Properties predicted by machine learning.

Within ML-HSE06, a Va_Sr center in Sn2Hf2Ca5SrO12 (space group P4/mmm) (remark: further charges may be stable) is found to have a transition level above valence band (0/-1) of 0.2 eV. amorphous tantalum-tellurium-selenium (24 at.% Ta, 37 at.% Te and 39 at.% Se) was studied in ML-r²SCAN+rVV10 (remark: a learned potential made the glass), where its Young's modulus equals 27 GPa. Within ML-r²SCAN, the Ti3Pd5/AlSb(110) metal-semiconductor junction is found to have an interface energy of 0.1 J/m². Within ML-r²SCAN+rVV10, amorphous germanium-arsenic-tellurium (11 at.% Ge, 11 at.% As and 78 at.% Te) (remark: a learned potential made the glass) is found to have a formation energy of 0.1 eV/atom. Within ML-r²SCAN, amorphous Si29.9Sc5.3O59N5.8 (remark: a learned potential made the glass) is found to have a formation energy of -2.8 eV/atom. Within ML-r²SCAN, ZrMgO3 (space group P2_1/c) is found to have a hole mass of 4 m_e. amorphous Si73Ge16B11 oxide was studied in ML-r²SCAN with HSE06's shift (remark: a learned potential made the glass; this method failed a lab check), where its estimated Tauc gap equals 6.4 eV. VHf6Sb2 (space group P-62m) was studied in ML-r²SCAN, where its estimated band gap equals 0.0 eV. Li10H10BrFN2OSe (space group P-1) was studied in ML-r²SCAN+rVV10, where its hole mass equals 9 m_e. Cu6Ga3La4Si2 (0001) (space group P-3m1) was studied in ML-r²SCAN+rVV10, where its work function equals 2.5 eV. A Va_Rh⁰ center in Rh2Co (space group Immm) (Rh-rich) was studied in ML-r²SCAN, where its defect formation energy equals 1.8 eV. Within ML-r²SCAN, CsIn(TeO3)AtCl (space group P21/c) (temperature: 300) is found to have a mean lattice thermal conductivity with one isotope of each element at 300 K by the Boltzmann equation in r2SCAN of 0.5 W/(m K). Within ML-r²SCAN and r²SCAN+rVV10, SnGa4LaSr2Se11 (space group P-1) is found to have a static permittivity of 16. Within ML-r²SCAN, InBiTl2S4 (space group R-3m) is found to have an electronic permittivity by r2SCAN of 11. Within ML-HSE06, AgKCl2 (space group R-3m) is found to have an estimated band gap of 4.2 eV. WIr24Ga9CrN36 (space group P-1) was studied in ML-r²SCAN, where its energy of formation equals 0.0 eV/atom. Within ML-r²SCAN+rVV10, amorphous La31Zr8.2O56.5N4.3 (remark: a learned potential made the glass) is found to have a density of 6.1 g/cm³. Within ML-r²SCAN, SnAlPd6Si (space group P-6) is found to have a shear modulus of 47 GPa. Within ML-r²SCAN, V2AlC on AlGaAs2(001) is found to have an interface energy of 1.0 J/m². Within ML-HSE06, In32GeBi30Te (space group Cm) is found to have an estimated band gap of 0.0 eV. TiC(100) (Fm-3m)/InSb(100) (F-43m) was studied in ML-r²SCAN+rVV10 (remark: this method failed a lab check), where its work of separation equals 1.0 J/m². AlLuN2 (110) (space group Pna2_1) was studied in ML-r²SCAN, where its surface energy equals 1.8 J/m2. ThIr5(0001) (P6/mmm)/InSe(0001) (R3m) was studied in ML-r²SCAN+rVV10 (remark: this method failed a lab check), where its work of separation equals 1.5 J/m². Ir3RuZr4 (space group I4/mmm) was studied in ML-r²SCAN, where its phonon-limited resistivity at 300 K equals 26 μΩ cm. InBaF5 (space group P2_1/c) was studied in ML-r²SCAN, where its electronic permittivity by r2SCAN equals 2.4. Fm-3m Cu(110) on F-43m CdS(100) was studied in ML-r²SCAN+rVV10 (remark: this method failed a lab check), where its work of separation equals 1.8 J/m². Ba2SiH4 (space group Imm2) was studied in ML-r²SCAN+rVV10, where its energy of formation equals -0.5 eV/atom. Within ML-r²SCAN, Ga4HgAs4Se (space group P2_1) is found to have a static permittivity of 16. Within ML-r²SCAN, Zr2Ge3 (010) (space group Immm) is found to have a work function of 4.4 eV. ZrAlLaBaO6 (space group Pmc2_1) was studied in ML-r²SCAN, where its static permittivity equals 30. Al5ZnW2 (112) (space group P4/mmm) was studied in ML-r²SCAN, where its work function equals 4.5 eV. Within ML-r²SCAN+rVV10 with HSE06 band edges, Cd vacancy in ZnHgCd2Se4 (space group I-42m) (in the growth that favours it most) (remark: further charges may be stable) is found to have a formation energy with Fermi level in mid gap of 1.6 eV.